ML estimates for known or invented materials (not first-principles results).

We ran ML-r2SCAN with hybrid band edges on GaAs with an a-SiO0.44N1.04 overlayer (remark: a learned potential made the glass; this method failed a lab check) and found that its electron barrier is 2.65 eV. We ran ML-r2SCAN with hybrid band edges on GaN with an a-P0.9Ta0.1O2.5 overlayer (remark: a learned potential made the glass; this method failed a lab check) and found that its electron barrier is 4.31 eV. We ran ML-r2SCAN with hybrid band edges on SiGe with an a-MgSiO3 overlayer (remark: a learned potential made the glass; this method failed a lab check) and found that its electron barrier is 2.77 eV. When amorphous Ti0.9Al0.1O1.95 on 4H-SiC is calculated with ML-r2SCAN with hybrid band edges (remark: a learned potential made the glass; this method failed a lab check), the electron barrier is -0.38 eV. When SiGe3 with an a-B0.8Ta0.2O1.7 overlayer is calculated with ML-r2SCAN with hybrid band edges (remark: a learned potential made the glass; this method failed a lab check), the electron barrier is 2.30 eV. We ran ML-r2SCAN with hybrid band edges on 4H-SiC with an a-Hf0.7La0.3O1.85 overlayer (remark: a learned potential made the glass; this method failed a lab check) and found that its electron barrier is 0.68 eV. When 4H-SiC with an a-ScO1.09N0.27 overlayer is calculated with ML-r2SCAN with hybrid band edges (remark: a learned potential made the glass; this method failed a lab check), the electron barrier is 0.17 eV. When SiGe3 with an a-YO0.91N0.39 overlayer is calculated with ML-r2SCAN with hybrid band edges (remark: a learned potential made the glass; this method failed a lab check), the electron barrier is 1.40 eV. We ran ML-r2SCAN with hybrid band edges on single-layer MoSe2 with an a-Ta0.8Y0.2O2.3 overlayer (remark: a learned potential made the glass; this method failed a lab check) and found that its electron barrier is 1.01 eV. When amorphous Lu2Zn2O5 on GaN is calculated with ML-r2SCAN with hybrid band edges (remark: a learned potential made the glass; this method failed a lab check), the electron barrier is 0.31 eV. When InGaAs2 with an a-Mg0.8Sc0.2O0.94N0.1 overlayer is calculated with ML-r2SCAN with hybrid band edges, after melting in r2SCAN (remark: this method failed a lab check), the electron barrier is 2.23 eV. We ran ML-r2SCAN with hybrid band edges on GaN with an a-Y0.6Ca0.4Se1.3 overlayer (remark: a learned potential made the glass; this method failed a lab check) and found that its electron barrier is 1.05 eV. We ran ML-r2SCAN with hybrid band edges on InGaAs2 with an a-Tb2Zr2O7 overlayer (remark: a learned potential made the glass; this method failed a lab check; 4f levels left out) and found that its electron barrier is 2.59 eV. We ran ML-r2SCAN with hybrid band edges on InGaAs2 with an a-SiTiO4 overlayer (remark: a learned potential made the glass; this method failed a lab check) and found that its electron barrier is 2.30 eV. We ran ML-r2SCAN with hybrid band edges on GaN with an a-Si0.9Mg0.1O1.9 overlayer (remark: a learned potential made the glass; this method failed a lab check) and found that its electron barrier is 3.89 eV. When InGaP2 with an a-Ti0.7Lu0.3O1.85 overlayer is calculated with ML-r2SCAN with hybrid band edges (remark: a learned potential made the glass; this method failed a lab check), the electron barrier is 0.88 eV.